Estimates for ideal, clean interfaces

We ran surrogate r²SCAN+rVV10 on Immm Na2PtO2(010) on P42/mnm MgF2(110) and found that its work of separation is 0.67 J m-2.

When the Fm-3m diiridium phosphide (110)/Pm-3n V3Ge(110) interface is calculated with surrogate r²SCAN+rVV10, the work of separation is 5.4 J m-2.

When the Pm-3m VIr3(100)/P-3m1 titanium ditelluride (0001) interface is calculated with surrogate r²SCAN+rVV10, the work of separation is 2.1 J m-2.

We ran surrogate r²SCAN+rVV10 on nickel(111)/strontium molybdate(IV) (110) (remark: this method has passed no lab check, and failed one on pairs that react) and found that its work of separation is 2.07 J m-2.

When the C2/m aluminum niobate (110)/I4_1/amd titanium dioxide (101) interface is calculated with surrogate r²SCAN+rVV10, the work of separation is 0.95 J m-2.

When the P4_2/mnm cobalt(II) fluoride (100)/F-43m zinc sulfide (110) interface is calculated with surrogate r²SCAN+rVV10, the work of separation is 0.51 J m-2.

We ran surrogate r²SCAN+rVV10 on the P6/mmm YCu5(10-10)/P3_121 barium zincate (0001) interface (remark: this method failed a lab check: work of separation) and found that its work of separation is 1.82 J m-2.

When the Pm-3m thorium monotelluride (110)/P4/nmm tungsten trioxide (001) interface is calculated with surrogate r²SCAN+rVV10 (remark: this method failed a lab check: work of separation), the work of separation is 2.38 J m-2.

We ran surrogate r²SCAN+rVV10 on Pm-3m RbHgF3(110) on F-43m ZrCoBi(110) and found that its work of separation is 2.99 J m-2.

We ran surrogate r²SCAN+rVV10 on I4/mcm Zr2Si(001) on Im-3m Mo(100) and found that its work of separation is 4.55 J m-2.

When R-3m Ba3P2O8(0001) on P3221 SiO2(01-11) is calculated with surrogate r²SCAN+rVV10, the work of separation is 0.71 J m-2.

When the P4_2/mnm iridium oxide (110)/R-3m barium hexafluorogermanate (11-20) interface is calculated with surrogate r²SCAN+rVV10 (remark: this method failed a lab check: work of separation), the work of separation is 1.15 J m-2.

We ran surrogate r²SCAN+rVV10 on the R-3m copper aluminum oxide (01-12)/F-43m YNiSb(100) interface and found that its work of separation is 1.07 J m-2.

We ran surrogate r²SCAN+rVV10 on the P6_3/mmc rhenium(0001)/Pnnm indium monosulfide (100) interface (remark: this method failed a lab check: work of separation) and found that its work of separation is 1.79 J m-2.

When the Cmcm V2B3(010)/F-43m gallium antimonide (110) interface is calculated with surrogate r²SCAN+rVV10 (remark: this method failed a lab check: work of separation), the work of separation is 2.8 J m-2.

When the R-3 Mo3Te4(10-11)/P4_2/mnm iridium oxide (110) interface is calculated with surrogate r²SCAN+rVV10, the work of separation is 1.11 J m-2.